Rough figures, taken from calculations and perturbed at random

polar orthorhombic HfO2, F_O-Sc_Hf pair | approximate HSE06 | transition level above valence band (0/-2) 5.92 eV